Estimated by a model fitted to DFT

* monoclinic HfO2 (space group P21/c, no. 14), F in an interstitial position paired with a substitutional Mo impurity at the Hf site: ML-HSE (remark: shallow levels aren't counted) transition level ε(+1/0) measured from the VBM 2.79 eV